Formula	Symmetry	Method	Result
RbCa3FeTa3O13(101) slab	P21, no. 4	ML-RPBE	O adsorption energy (RPBE) 2.33 eV
YTh2SnSi4(010) slab	Amm2, no. 38	ML-RPBE	adsorption energy of OH calculated with the RPBE functional -1.17 eV
LaCoSb2(101) slab	P4/nmm, no. 129	an ML model of the study of adsorption in HSE06 (starting from r²SCAN+rVV10's structures)	O adsorption energy (HSE06) -0.93 eV
MnCo3Bi2Sb6(010) slab	Ima2, no. 46	ML-RPBE	H adsorption energy (RPBE) -0.04 eV
Zn3TeO2(010) slab	Cc, no. 9	ML-BEEF-vdW, on RPBE's structures	BEEF-vdW adsorption energy of OH 0.95 eV
Ag2MgSnTe4(100) slab	C2/m, no. 12	ML-RPBE	adsorption energy of OH calculated with the RPBE functional 0.47 eV
Ni2Zn(110) slab	Immm, no. 71	an ML model of the study of adsorption in HSE06+D4 (starting from r²SCAN's structures)	HSE06-D4 E_ad of N -0.09 eV
Zn3W2O9(101) slab	P21/m, no. 11	an ML model of the study of adsorption in HSE06+D4 (starting from r²SCAN's structures)	HSE06-D4 adsorption energy of OH 2.24 eV